Estimates for ideal, clean interfaces

Formula  Theory  Remark  Work of separation [J/m²]
NaTmS2(0001) with a NiSb2(010) overlayer  surrogate r²SCAN+rVV10  this method failed a lab check: work of separation  0.4